Approximate values from a learned model for real and hypothetical materials (not first-principles results)

ML-r²SCAN+rVV10 run on BaBeSe2 [Pmmn] finished: electron mass (along c) = 0.83 m_e
ML-r²SCAN+rVV10 run on CsSmSeS [Cm] finished: electron mass (along c) = 0.54 m_e
ML-r²SCAN+rVV10 run on CsCu2AsCl6 [R-3] finished: electron mass (along c) = 4.5 m_e
ML-r²SCAN+rVV10 run on MgGa2H8 [P-3m1] finished: electron mass (along c) = 0.68 m_e
ML-r2SCAN run on LiGaSnF6 [P312] finished: electron mass (along c) = 0.66 m_e
ML-r2SCAN run on LiBa3IrO6 [R-3c] finished: electron mass (along c) = 7.9 m_e
ML-r2SCAN run on Rb2MgH4 [I4/mmm] finished: electron mass (along c) = 0.81 m_e
ML-r²SCAN+rVV10 run on Ge4In4Se5S5 [Cm] finished: electron mass (along c) = 0.37 m_e
ML-r2SCAN run on SbO2(OH) [P-1] finished: electron mass (along c) = 0.40 m_e
ML-r²SCAN+rVV10 run on Y2Po2Se [R-3m] finished: electron mass (along c) = 1.25 m_e
ML-r²SCAN+rVV10 run on Rb2PbUS4 [P2/m] finished: electron mass (along c) = 7.4 m_e
ML-r2SCAN run on Ag8SiS6 [Pna21] finished: electron mass (along c) = 0.217 m_e
ML-r²SCAN+rVV10 run on AlSCl [P3m1] finished: electron mass (along c) = 1.50 m_e
ML-r²SCAN+rVV10 run on CsNaGd2S4 [P-6m2] finished: electron mass (along c) = 0.94 m_e
ML-r2SCAN run on CaAgSbTe4 [Cmcm] finished: electron mass (along c) = 0.37 m_e
ML-r²SCAN+U run on Ca2Mo3O8 [P63mc] finished: electron mass (along c) = 23.5 m_e
ML-r2SCAN run on LiAl11O17 [R3m] finished: electron mass (along c) = 0.45 m_e
ML-r²SCAN+rVV10 run on ScP2IrSe2S6 [P2] finished: electron mass (along c) = 2.9 m_e
ML-r²SCAN+U run on Zr4PaNbRh2O16 [I-4] finished: electron mass (along c) = 5.8 m_e
ML-r²SCAN+U+rVV10 run on CsTl2Mn3Br9 [R3m] finished: electron mass (along c) = 3.5 m_e
ML-r2SCAN run on Cu4TiSe4 [I-42m] finished: electron mass (along c) = 1.24 m_e
ML-r2SCAN run on Ti2MnAsO9 [P3m1] finished: electron mass (along c) = 7.2 m_e
ML-r2SCAN run on ZnGeTeO6 [P-31c] finished: electron mass (along c) = 0.32 m_e
ML-r²SCAN+rVV10 run on Pb3H8NPt6PZn [P21/c] finished: electron mass (along c) = 0.43 m_e